a LuGa/Al$_2$O$_3$ stack was studied in ML-r²SCAN (remark: a learned potential made the glass; this method failed a lab check), where its effective workfunction Φ$_{eff}$ equals 3.5 eV.